Machine-learning estimates for materials that may not exist (not first-principles results):

Calculations on GaAlSbP (R3m) (300 K) with ML-r2SCAN+rVV10 yield a κ_L (isotopically pure) of 30.8 W/(m K).
Calculations on Cu₂CoAlTe₄ (I4̄) with ML-r2SCAN+rVV10 yield an isotopically pure average lattice thermal conductivity at 300 K (r2SCAN, BTE) of 10.6 W/(m K).
With ML-r2SCAN, we obtain for K₂ReCl₅F (I4mm) (300 K) a κ_L (isotopically pure) of 0.53 W/(m K).
Calculations on NaMnMoO₅ (Cm) with ML-r2SCAN yield an isotopically pure average lattice thermal conductivity at 300 K (r2SCAN, BTE) of 2.19 W/(m K).
With ML-r2SCAN, we obtain for beryllium sulfide (BeS) (F4̄3m) (300 K) a κ_L (isotopically pure) of 173 W/(m K).
Calculations on La₅Bi₆Sb₉Te₁₂S₁₈ (P2₁/c) with ML-r2SCAN yield an isotopically pure average lattice thermal conductivity at 300 K (r2SCAN, BTE) of 0.82 W/(m K).
With ML-r2SCAN+U, we obtain for ZnMn₂F₆ (Pnnm) (300 K) a κ_L (isotopically pure) of 3.8 W/(m K).
Calculations on TlDyP2Se6 (P21) (at 300 K) with ML-r2SCAN+rVV10 yield a κ_L (isotopically pure) of 0.65 W/(m K).